* AlN(10-10)/ZrNi$_2$Si$_2$ interface: ML-r2SCAN with HSE06 band edges (remark: this method failed a lab check) n-SBH 2.4 eV
* CeZn2F8 (space group C2/m): ML-r2SCAN+U conduction-band effective mass 44 mₑ
* Nb$_2$ZnCoNi$_3$N$_4$ (space group P-4): ML-PBEsol shear modulus G 89 GPa
* fcc Cu, dilute Ni impurity: ML-r²SCAN solution energy referenced to the solute's elemental chemical potential 0.1 eV
* FeGeOS (space group P212121), (101) surface: ML-r²SCAN ionization potential (IP) 4.9 eV
* (001) Sr$_3$Sb$_2$O$_6$ surface (space group P-1), from the bulk band edges: ML-r²SCAN ionization potential (IP) 4.6 eV
* Y$_7$MnTe$_2$Pd$_2$Rh$_2$ (space group P-3): ML-r²SCAN shear modulus G 28 GPa
* Rb$_6$PtSn (space group Amm2): ML-r²SCAN E$_f$ -0.1 eV/atom
* Na3Y3HfSe8 (space group R-3m), Mg on Se's site: ML-r2SCAN+rVV10 with HSE06 band edges (remark: further charges may be stable) E(0/-1) - E$_{VBM}$ 2.4 eV
* Hf3Sr on amorphous Al2O3: ML-r²SCAN (remark: a learned potential made the glass) unrelaxed W$_{sep}$ 2.5 J m⁻²
* KLiV2O6 (space group C2/c): ML-r²SCAN ε(0) 7
* F-terminated diamond(110)/CuGa$_2$ interface: ML-r²SCAN interface energy per unit area -4.0 J m⁻²
* β-In0.25Ga1.75O3/β-AlGaO3 on β-Al0.75In0.25GaO3(001): an ML model of a dielectric-dependent hybrid + SOC (remark: this method failed a lab check) valence band discontinuity ΔE$_v$ (positive if higher in β-In$_{0.25}$Ga$_{1.75}$O$_3$) 0.1 eV
* Ga$_8$Cu$_2$W$_2$O$_{21}$ (space group C2/m): ML-r²SCAN bulk modulus B 174 GPa
* CdInPSe (space group R3m), In-site Sc: an ML model of the study of a defect (r2SCAN+rVV10, against HSE06's band edges) (remark: further charges may be stable) E$_{form}$ (mid-gap Fermi level, growth conditions favoring the defect) 1.3 eV
* (10-2) MoNi surface (space group P2$_1$/m): ML-RPBE RPBE-calculated adsorption energy E$_{ads}$ for CO -1.7 eV
* (0001) Ba$_3$Mg$_2$Ag$_2$Au$_4$ surface (space group P-3m1): ML-r²SCAN surface energy γ 0.5 J m⁻²
* Sb (space group R-3m), dilute Sn solute: ML-r2SCAN+rVV10 solution energy referenced to the solute's elemental chemical potential 0.1 eV
* BeIn4NiTe8 (space group Pmmn), (112) surface: ML-r²SCAN ionization potential (IP) 5.3 eV
* Ce$_4$H$_{10}$O$_6$Be (space group C2/c): ML-r2SCAN+rVV10 hole effective mass m$_p$* 35 mₑ
* La-doped W at 750 K: ML-r²SCAN free energy change per solute atom on segregation from the bulk to grain boundaries -2.7 eV
* Cs4Sb2OS10 (space group Pma2): ML-r2SCAN+rVV10 E$_f$ -0.9 eV/atom
* amorphous S59Ta41 oxynitride with 25% N: ML-r²SCAN (remark: a learned potential made the glass) ε(0) 13
* Au(001) on ScPO4(100) (zircon structure): ML-r2SCAN+rVV10 with HSE06 band edges n-SBH 2.5 eV
* (20-1) Bi$_3$Al$_5$S$_{12}$ surface (space group C2/m), from the bulk band edges: ML-HSE06 ionization potential (IP) 6.7 eV
* Sn$_2$VO$_3$(BO$_3$) (space group P2$_1$): ML-r2SCAN+rVV10 conduction-band effective mass 7 mₑ
* non-crystalline P$_{0.83}$Ta$_{0.14}$La$_{0.03}$O$_{2.47}$: ML-r2SCAN+rVV10 (remark: a learned potential made the glass) Young's modulus 60 GPa
* Ga$_7$InP$_8$ (space group Cmmm): ML-r²SCAN r2SCAN high-frequency relative permittivity 10
* non-crystalline As$_{17}$S$_{25}$Se$_{47}$Te$_{11}$: ML-r2SCAN+rVV10 (remark: a learned potential made the glass) Young's modulus 13 GPa
* amorphous Ge21Sb4Te59Se16: ML-r2SCAN+D3 (remark: a learned potential made the glass) formation energy per atom (ΔE$_f$) 0.0 eV/atom
* (10-1) BiSc$_6$Se$_5$ surface (space group C2/m): ML-r2SCAN+rVV10 vacuum work function 3.2 eV
* CdSe(10-10)/Ru$_2$B$_3$ interface: ML-r2SCAN with HSE06 band edges (remark: this method failed a lab check) n-SBH -0.2 eV